Estimates, from a fitted model

Columns: ML-estimated highest phonon frequency [cm⁻¹]; ML-estimated total thermal conductivity [W/(m K)]; ML-estimated Debye temperature [K]; ML-estimated average atomic volume [Å³]
orthorhombic CaDy2FeO5 [Immm] = 720 2.06 400 12.8
CoS4Tm2 = 350 2.00 280 21
Sb1.8Au0.2Te2Se [R-3m] = 170 0.64 170 30
Ca2HO5P = 2500 2.57 500 11.8
Au0.7Cu0.3 = 180 205 200 15.6
GeNiO6Sm2 = 720 3.03 480 11.4
LiNdO2 = 550 2.47 420 12.9
Be4Nb2O9 = 1000 5.9 710 9.5
AsBiCa3O3 = 630 2.40 290 19.6
SmFe3(LaO3)4 = 670 3.30 430 12.9
BiNbO6Zr = 860 1.68 400 13.3
K4HoRe2H15 = 1800 1.73 270 13.4
F6PRb = 850 1.50 200 15.0
CaO7Si2Sr2 = 1000 1.91 500 14.1
BS3Y = 860 2.37 350 19.4
Ca2CdMoS6 = 450 1.31 260 23
La0.5Mn0.4Fe0.5Bi0.6O3.09 = 680 1.75 360 12.6
Cr5LaO12 = 850 2.95 470 12.0
H2Pb2S3 = 2000 0.81 150 21
CRbY = 540 4.41 210 28
Li2Te5 [Pnma] = 260 1.00 170 29
As0.172WN0.688 = 640 13.1 390 11.7
Zn0.96Ag0.04F2 = 510 5.1 410 11.6
O8SeSi2Te = 1000 2.31 370 13.2